Estimates, from a fitted model

For each compound: ML-estimated band gap [eV]; ML-estimated characteristic Debye temperature [kelvins]; ML-estimated bulk modulus B [GPa]; ML-estimated thermal conductivity [W/(m K)]
thallium(III) selenide: 1.08 125 22 0.54
ZnAl₂Se₂.₉₆Te₀.₀₄S: 3.51 292 49 2.66
Zn₀.₁₁Mg₀.₈₉S: 4.70 493 76 2.99
CuC0.9N0.952Cl0.1O0.952: 3.81 220 20 1.61
Na₁.₉₈Ag₀.₀₂ZnGe₂S₆: 3.01 250 28 1.28
CdSe₀.₆₆S₀.₃₄: 1.90 193 56 4.97
VH₆NO₄: 3.71 379 24 1.63
NaHf₂N₃: 2.69 414 140 9.2
Tb₃Mg₀.₅Si₀.₉₇Ge₀.₀₃Se₇: 2.03 241 62 0.78
NaSbH₄O₅: 4.52 413 41 1.82
Cd₂SbN₃: 1.10 342 110 15.7
Rb₂Ag₂GeO₄ (space group C2/c): 2.75 192 37 0.91
Cl₀.₉₅S₀.₀₅: 3.01 146 7.7 1.17
Te₀.₈₅Se₀.₁₅: 0.52 151 20 1.29
Sb₂S₀.₃₂Se₂.₆₈: 1.18 178 30 0.81
Ca2NdAlO5: 5.68 531 130 2.54
Mg₀.₅₈Mn₀.₄₂GeN₂ (space group Pna2₁): 2.90 586 160 11.4
Cs₃Sb₀.₈₄Bi₁.₁₆Cl₉ (space group P321): 2.82 146 14 0.298
CdFeO₂ (space group I4̄2d): 1.58 354 130 5.4
KTi₂TmO₆: 3.28 551 170 2.44
YAgO2: 3.69 304 120 6.7
NaGdZnTe3: 1.75 168 27 0.87
TiCuO₃: 2.52 451 90 4.08
Mg2SiSe4: 3.02 283 51 1.66
TaHSe₂O₇: 4.30 293 33 1.87
Cs2NaCl2I: 6.12 151 16 0.51
Na1.96K0.04INO3: 3.33 224 23 1.05
Nd₂MnNiO₆: 1.47 426 170 2.83
Na₆CdFeSe₅: 2.00 212 29 1.19
Eu₂IrO₄: 1.34 319 160 3.65
Cu₁.₉Tl₀.₁MnGeS₄: 2.15 302 77 1.89
BiBS₃: 1.82 214 30 1.12